Surrogate-model predictions

Formula, Symmetry, Case, Functional, Result
C, Fd-3m, F on C's site next to O on C's site, surrogate hybrid DFT (HSE06), E_bind for neutral defects (> 0 is attractive) 5.55 eV
aluminum nitride, -, As–Hf defect pair (As_N–Hf_Al), ML-hybrid DFT (HSE06), E_bind for As_N⁺¹ + Hf_Al⁺¹ → (As_N–Hf_Al)⁺² (> 0 is attractive) -0.45 eV
anatase TiO2, I41/amd, Si on Ti's site next to a vacancy of O, ML-predicted hybrid DFT (HSE06), E_bind for Fermi level at the host's own trapped hole's level (> 0 is attractive) 0.14 eV
indium phosphide, -, Cd–F defect pair (Cd_In–F_P), ML-predicted hybrid DFT (HSE06), E_bind for Cd_In⁻¹ + F_P⁰ → (Cd_In–F_P)⁻¹ (> 0 is attractive) 0.46 eV